{"formula": "MnCrGeF₆", "sg": "No. 9", "case": "T = 300 K", "xc": "ML-r²SCAN+U", "isotopically pure κ_ph [W/m·K]": 1.04}
{"formula": "LaZrIn₂", "sg": "No. 47", "xc": "ML-r²SCAN", "remark": "without LO-TO splitting", "highest optical phonon frequency at Γ [cm-1]": 176}